Values estimated by a neural network for materials that may not exist (not first-principles results):

With ML-r2SCAN+rVV10, we obtain for amorphous Se88Si12 oxide (remark: a learned potential made the glass) a Young's modulus (Y) of 38 GPa.
With ML-r2SCAN+rVV10, we obtain for a-Si34.9Ca5.2O30N30 (remark: a learned potential made the glass) a Young's modulus (Y) of 141 GPa.
With ML-DFT-r2SCAN, we obtain for Hf-B-Si metallic glass (13 at.% B and 12 at.% Si, balance Hf) (remark: a learned potential made the glass; the modulus is about 15% above a fully relaxed glass's) a Young's modulus (Y) of 122 GPa.
Calculations on amorphous Al51Si30Y19 oxide with ML-r2SCAN+rVV10 (remark: a learned potential made the glass) yield a Young's modulus (Y) of 108 GPa.
Calculations on amorphous boron aluminum hafnium oxide (B0.68Al0.27Hf0.05O1.525) with ML-r2SCAN+rVV10 (remark: a learned potential made the glass) yield a Young's modulus (Y) of 55 GPa.
Calculations on a-(Zr0.39Ti0.33Hf0.28)O2 with ML-r2SCAN+rVV10 (remark: a learned potential made the glass) yield a Young's modulus (Y) of 136 GPa.
With ML-r2SCAN+rVV10, we obtain for amorphous Zn76W12Li12 oxide (remark: a learned potential made the glass) a Young's modulus (Y) of 79 GPa.
With ML-DFT-r2SCAN, we obtain for W-B-Al metallic glass (22 at.% B and 21 at.% Al, balance W) (remark: a learned potential made the glass; the modulus is about 15% above a fully relaxed glass's) a Young's modulus (Y) of 233 GPa.
Calculations on amorphous Si91La6Ti3 with ML-DFT-r2SCAN (remark: a learned potential made the glass; the modulus is about 15% above a fully relaxed glass's) yield a Young's modulus (Y) of 96 GPa.
With ML-r2SCAN+rVV10, we obtain for amorphous silicon aluminum boron oxide (Si0.41Al0.3B0.29O1.705) (remark: a learned potential made the glass) a Young's modulus (Y) of 62 GPa.
With ML-r2SCAN+rVV10, we obtain for amorphous silicon aluminum zinc oxide (Si0.63Al0.25Zn0.12O1.755) (remark: a learned potential made the glass) a Young's modulus (Y) of 75 GPa.
Calculations on amorphous Ca74Co17Si9 oxide with ML-r2SCAN+rVV10 (remark: a learned potential made the glass) yield a Young's modulus (Y) of 73 GPa.
With ML-r2SCAN+rVV10, we obtain for a-Si28.9Mg12.4O35.8N22.9 (remark: a learned potential made the glass) a Young's modulus (Y) of 140 GPa.
With ML-r2SCAN+rVV10, we obtain for Zr7C3 metallic glass (ρ = 2.770 g/cm³) (remark: a learned potential made the glass) a Young's modulus (Y) of 150 GPa.
Calculations on a-Al35.8Ba7.7B1.8O35.5N19.1 with ML-r2SCAN+rVV10 (remark: a learned potential made the glass) yield a Young's modulus (Y) of 120 GPa.
With ML-r2SCAN+rVV10, we obtain for amorphous lanthanum titanium aluminum oxide (La0.51Ti0.36Al0.13O1.68) (remark: a learned potential made the glass) a Young's modulus (Y) of 94 GPa.